Surrogate-model predictions for real and hypothetical materials.

Formula, Space group, Theory, Result
KCsCuP, Pmn21, ML-DFT (r2SCAN), electronic permittivity by r2SCAN 6.1
Ca2Sn3O8, C2/m, ML-hybrid DFT (HSE06), electronic permittivity 3.3
Rb8Mg7V8NiO32, P21/m, ML-DFT (r2SCAN), electronic permittivity by r2SCAN 3.2
orthorhombic BaH2, -, ML-hybrid DFT (HSE06), electronic permittivity 3.9
RbBi(CO3)2, C2/c, ML-DFT (r2SCAN), electronic permittivity 3.0
Sn6Mo4H2O25, Cmce, ML-r2SCAN and r2SCAN+rVV10, electronic permittivity 3.5
GaHCl2, Pmn21, ML-r2SCANh, electronic permittivity 3.0
TiSn2O6, C2, "ML-HSE06, on the structure from r2SCAN", electronic permittivity in HSE06 4.1
SrWO4, I41/a, ML-hybrid DFT (HSE06), electronic permittivity 3.2
SrNb3Cl9, P-1, ML-DFT (r2SCAN), electronic permittivity by r2SCAN 4.3
K6In2Hg3Te2Cl14, P21, ML-DFT (r2SCAN), electronic permittivity by r2SCAN 3.3
Na6(PO4)2·Zn2O, C2/c, ML-DFT (r2SCAN), electronic permittivity 2.6
Rb2UO4, I4/mmm, ML-hybrid DFT (HSE06), electronic permittivity 3.3
Cs5Se3, I4/m, ML-HSEsol, electronic permittivity 3.7
CsCeTe2, R-3m, ML-hybrid DFT (HSE06), electronic permittivity 5.3
Lu2OS2, P21/c, ML-DFT (r2SCAN), electronic permittivity by r2SCAN 5.8